{"formula": "Cu₂ZnGeSeS₃", "sg": "#31", "case": "(010) face", "xc": "ML-r2SCAN", "surface energy per unit area [J m⁻²]": 0.28}
{"formula": "P63/mmc MoSe2(0001) on P21/m ZrSe3(001)", "xc": "ML-r2SCAN+rVV10 with HSE06 band edges", "valence band step from ZrSe₃ to MoSe₂ [eV]": 0.37}
{"formula": "Sr3Sn2O7", "sg": "Cmcm", "xc": "ML-r2SCAN+rVV10", "B0 [GPa]": 141}
{"formula": "LaScO3/KTaO3 on Ba0.5Ca0.5HfO3(001)", "xc": "an ML model of a dielectric-dependent hybrid + spin-orbit coupling", "remark": "this method failed a lab check", "conduction band step from LaScO₃ to KTaO₃ [eV]": -2.43}
{"formula": "In0.875Al0.125P/Al0.0625Ga0.9375As on Al0.75Ga0.25As(001)", "xc": "ML-HSE06 + spin-orbit coupling", "remark": "this method failed a lab check", "conduction band step from In₀.₈₇₅Al₀.₁₂₅P to Al₀.₀₆₂₅Ga₀.₉₃₇₅As [eV]": 0.00}
{"formula": "cubic ScAl₃(110)/monoclinic Ga₄GeO₈(201̄) interface, fit 2", "xc": "ML-r2SCAN+rVV10 with HSE06 band edges", "remark": "this method failed a lab check", "n-type barrier height [eV]": 0.17}
{"formula": "Al(001) on a NbB(010) (CrB type) substrate", "xc": "ML-r2SCAN+rVV10", "remark": "this method failed a lab check", "ideal work of separation (W_sep) [J m⁻²]": 3.94}
{"formula": "Si/Al₀.₁₈₇₅Ga₀.₈₁₂₅P₀.₅₆₂₅Sb₀.₄₃₇₅, strained to Si (001)", "xc": "ML-HSE06 + spin-orbit coupling", "remark": "this method failed a lab check", "valence band step from Al₀.₁₈₇₅Ga₀.₈₁₂₅P₀.₅₆₂₅Sb₀.₄₃₇₅ to Si [eV]": -0.76}
{"formula": "a-As₂₀Ge₆₈S₁₂", "xc": "ML-r2SCAN", "remark": "a learned potential made the glass", "low-frequency dielectric constant": 22.6}
{"formula": "C₁₃H₁₃FO₄S", "sg": "#2", "xc": "ML-r2SCAN", "elastic shear modulus [GPa]": 4.90}
{"formula": "cubic Pd(111)/cubic GaP(110) interface", "xc": "ML-r2SCAN+rVV10 with HSE06 band edges", "remark": "this method failed a lab check", "n-type barrier height [eV]": 1.23}
{"formula": "a-As₃₄Te₄₆Se₂₀", "xc": "an ML model of a learned potential", "density (d) [g cm⁻³]": 5.11}
{"formula": "Ca₃PtAl₃", "sg": "#12", "xc": "ML-r2SCAN", "plasma frequency ωp [eV]": 3.36}
{"formula": "CoAl(110) on BaWO4(001) (scheelite structure)", "xc": "ML-r2SCAN+rVV10", "remark": "this method failed a lab check", "ideal work of separation (W_sep) [J m⁻²]": 0.68}
{"formula": "a-Si₀.₅₈Al₀.₃₃Sr₀.₀₉O₀.₅₅₂N₀.₇₉₅", "xc": "ML-r2SCAN+rVV10", "remark": "a learned potential made the glass", "Young's modulus of elasticity [GPa]": 165}
{"formula": "SbVO₅", "sg": "#62", "xc": "ML-r2SCAN", "hole effective mass [m_0]": 3.04}
{"formula": "Si₁₃As₉", "sg": "#10", "case": "aluminum-on-silicon substitution", "xc": "ML-HSE06", "remark": "further charges may be stable", "(−/0) acceptor level above the valence band [eV]": 0.14}
{"formula": "Ni₆P", "sg": "#123", "xc": "ML-r2SCAN, quasi-harmonic to first order", "r²SCAN orientation-averaged coefficient of linear thermal expansion at 300 K [ppm/K]": 11.7}
{"formula": "ZnCdSi₂P₄", "sg": "#7", "xc": "ML-HSEsol", "static relative permittivity": 10.9}
{"formula": "cubic ErMg(100)/trigonal Mg₃Sb₂(0001) interface, fit 2", "xc": "ML-r2SCAN+rVV10 with HSE06 band edges", "remark": "this method failed a lab check; 4f levels left out", "n-type barrier height [eV]": -0.19}
{"formula": "BaCuFeF₇", "sg": "#9", "xc": "ML-HSE06", "optical permittivity ε_opt": 2.48}
{"formula": "Bi₄As₄Se₁₁S", "sg": "#2", "xc": "ML-DD-RSH-CAM with spin-orbit coupling", "predicted VBM–CBM gap [eV]": 1.27}
{"formula": "amorphous Pr0.8Sr0.2O1.02N0.25 on SiGe", "xc": "ML-r2SCAN with hybrid band edges", "remark": "a learned potential made the glass; this method failed a lab check; 4f levels left out", "ΔEc (Pr₀.₈Sr₀.₂O₁.₀₂N₀.₂₅ relative to SiGe) [eV]": 1.07}
{"formula": "Ba₃Pb₂BiN₉", "sg": "#12", "xc": "ML-r2SCAN", "formation energy from the elements [eV atom⁻¹]": -0.31}
{"formula": "W₃C", "sg": "#194", "case": "(101̄2) face", "xc": "ML-r2SCAN", "vacuum work function [eV]": 4.48}
{"formula": "HSi₂O₃F₃", "sg": "#143", "xc": "ML-r2SCAN", "hole effective mass [m_0]": 9.0}
{"formula": "IrZnGa₂", "sg": "#63", "case": "(023) face", "xc": "ML-r2SCAN", "surface energy per unit area [J m⁻²]": 1.18}
{"formula": "RhGa/Ga₂AsP(110) contact", "xc": "ML-r2SCAN", "energy per unit interface area [J m⁻²]": 0.99}
{"formula": "amorphous SiO₂/HfO₂ interface modified by an oxide layer of 75 at.% Ta and 25 at.% Y on a cation basis", "xc": "ML-r2SCAN", "remark": "a learned potential made the glass; this method failed a lab check; the HfO2 is largely crystalline", "ΔVt [V]": -0.167}
{"formula": "Ni2O(SeO4)", "sg": "C2/m", "case": "at 300 K", "xc": "ML-r2SCAN+U", "isotope-pure lattice thermal conductivity (LTC) [W/(m K)]": 2.16}
{"formula": "Rb₂KUCl₆", "sg": "#12", "xc": "ML-r2SCAN+U+rVV10", "hole effective mass [m_0]": 27.7}
{"formula": "Y₃Mg₃Sc₈Ga₄", "sg": "#123", "xc": "ML-PBEsol", "elastic shear modulus [GPa]": 35.7}